Task: estimate the ML-r2SCAN result for BaPtB [P21/c].
Answer: average imaginary part of the interband relative permittivity (800–2500 nm) 19.2

Task: estimate the ML-r2SCAN+U result for CoB4O7 [Cmcm].
Answer: negative ratio of transverse to axial strain 0.249

Q: What does ML-r2SCAN give for orthorhombic LaNiTe4 [Pmma, no. 51]?
A: The 400–700 nm absorption cross section per volume of a sphere in water in the small-particle limit is 18.2 μm²/μm³.

Task: estimate the ML-r2SCAN result for orthorhombic La6Mg3Zr8Cu4Si9 [Pmm2, no. 25].
Answer: resistivity–mean free path product along the best axis 21.1 ×10⁻¹⁶ Ω m²